* amorphous 23B2O3–20.9Al2O3–38.8SiO2–17.3MgO (mol%): ML-r²SCAN with HSE06's shift (remark: a learned potential made the glass; this method failed a lab check) predicted Tauc gap 6.73 eV